Surrogate-model predictions

| formula | method | remark | work of separation [J/m²] |
|---|---|---|---|
| ZrW₂(110) (Fd3̄m) on SrTiO₃(110) (Pm3̄m) | ML-r²SCAN+rVV10 | this method failed a lab check: work of separation | 2.64 |